# Output of a DFT surrogate for possibly hypothetical materials

With ML-r2SCAN, we obtain for SrSi₂B₂O₈ [Pnma] (at T = 300 K) a monoisotopic lattice thermal conductivity of 5.4 W/(m K).
With ML-r2SCAN+rVV10, we obtain for Hf₃Zr₄S₈ [Pm3̄n] a K0 of 132 GPa.
Calculations on RbKBa₅Nb₈O₂₆ [P2/m] with ML-r2SCAN yield a K0 of 71 GPa.
Calculations on amorphous Sb85Sr11Ti4 oxynitride with 38% N with ML-r2SCAN (remark: a learned potential made the glass) yield an estimated bandgap with tail states of 1.96 eV.
Calculations on the (112̄0) face of Bi₆SeO₁₂ [R3̄] (from the bulk band edges) with ML-r2SCAN yield an E_vac − E_VBM of 4.95 eV.
Calculations on a vacant P site (Vac_P) in ordered In₀.₂₅Ga₀.₇₅P [P4̄3m] with ML-HSE06 (remark: further charges may be stable) yield a donor level (+1/0) above Ev of 1.15 eV.
Calculations on a N antisite on the S site (N_S) in copper thiocyanate [R3m] with ML-HSE06 (remark: further charges may be stable) yield an acceptor level (0/-1) above Ev of 0.79 eV.
With ML-r2SCAN, we obtain for Ta₃Cu₃GeSe₃S₇ [P6̄] (remark: without LO-TO splitting) a highest optical phonon frequency at Γ of 396 cm^-1.
Calculations on Pt₂Si deposited on GaN(0001̄) with ML-r2SCAN with HSE06 band edges (remark: this method failed a lab check) yield an Ec − EF at the interface of 1.02 eV.
With ML-r2SCAN, we obtain for Y₃Zn₂Sc₄ [C2/m] an unscreened plasma frequency of 1.80 eV.
With ML-r2SCAN+rVV10, we obtain for a neutral vacant Sc site (Vac_Sc) in Sc₄SeS₄ [P1̄] (Sc-rich chemical potentials) a ΔEf of 1.70 eV.
Calculations on the (001) surface of Mo2NbO2N [Amm2] with ML-r2SCAN yield a surface energy of 1.74 J/m2.
Calculations on MnSi in contact with a-HfO₂, with 7 interfacial O atoms per nm² with ML-r2SCAN (remark: a learned potential made the glass) yield a W_sep (unrelaxed) of 2.91 J/m2.
Calculations on Fe₀.₆₇Zr₀.₁₅Si₀.₁₃Ta₀.₀₅ metallic glass with ML-r2SCAN (remark: a learned potential made the glass) yield a ΔE_form of -0.07 eV/atom.
With ML-r2SCAN, we obtain for I₂Zr₁₀Ga₄C₇Br [R3m] a K0 of 85 GPa.
With ML-r2SCAN+D3, we obtain for a-Te₀.₇Se₀.₁₆Si₀.₀₈Sb₀.₀₆ (remark: a learned potential made the glass) an estimated bandgap without tail states of 1.00 eV.
With ML-r2SCAN, we obtain for the (011) face of ZrBe₂NbNi₃Pt₁₂ [P1] an E_vac − EF of 5.01 eV.
With ML-r2SCAN+rVV10, we obtain for rhombohedral Bi₂Te₂Se(0001) deposited on tetragonal YSi₂(001) (remark: this method failed a lab check) an ideal work of separation (W_sep) of 0.41 J/m2.
With ML-r2SCAN+rVV10, we obtain for amorphous silicon boron barium oxynitride (B/(Si+B+Ba) = 0.1, Ba/(Si+B+Ba) = 0.06, N/(N+O) = 0.64) (remark: a learned potential made the glass) a Young's modulus of 153 GPa.
With ML-r2SCAN+rVV10, we obtain for a-Si₀.₆₁Zn₀.₂B₀.₁₉O₁.₇ (remark: a learned potential made the glass) a Young's modulus of 53 GPa.
Calculations on Ga on the Cd site (Ga_Cd) in ordered Cd₀.₅Zn₀.₅Se [Pmn2₁] with ML-r2SCAN+rVV10 with HSE06 band edges (remark: further charges may be stable) yield a donor level (+1/0) above Ev of 1.82 eV.
Calculations on In on the S site (In_S) in SnGeS₃ [P2₁/c] with ML-r2SCAN+rVV10 with HSE06 band edges (remark: further charges may be stable) yield an acceptor level (0/-1) above Ev of 1.07 eV.
Calculations on SrGdMnGeO₆ [P1̄] with ML-r2SCAN+U yield an effective mass of a hole (m*h) of 1.64 m0.
Calculations on Sc4GeSe3 [Cmmm] with ML-r2SCAN+rVV10 yield an unscreened plasma frequency of 4.13 eV.
Calculations on triclinic HfZrO₄(101) [baddeleyite (-101)] on top of hexagonal CuAlO₂(101̄0) with ML-r2SCAN+rVV10 with HSE06 band edges yield a valence-band edge of HfZrO₄ above that of CuAlO₂ of -1.62 eV.
With ML-r2SCAN, we obtain for the (010) face of Dy₃YSi₄O₁₄ [C2/m] a surface energy of 1.49 J/m2.
With ML-HSE06 on a learned potential's paths, we obtain for Mg migration by the interstitial mechanism in MgO [P63mc] (charge: 2, path: the easiest) a migration energy ΔEm of 0.99 eV.
With ML-HSE06, we obtain for BaGa₂Sn₂ [I4/mmm] an estimated energy band gap of 0.00 eV.
Calculations on ordered Cs₀.₈₇₅K₀.₁₂₅Se₀.₅S₀.₅ [P2₁/m] (temperature: 300) with ML-r2SCAN+rVV10 yield a lattice contribution to the thermal conductivity at 300 K (directional average, single isotope per element, r2SCAN + BTE) of 0.37 W/(m K).
With ML-r2SCAN with HSE06 band edges, we obtain for V₃Ge deposited on AlGaN₂(0001̄) (remark: this method failed a lab check) an Ec − EF at the interface of 1.82 eV.
With ML-r2SCAN+rVV10, we obtain for Cs₂AcBiSe₄ [P2/m] an estimated energy band gap of 1.98 eV.
Calculations on the (021) surface of MgZn3TeW3O16 [P2] (from the bulk band edges) with ML-r2SCAN yield an E_vac − E_VBM of 8.16 eV.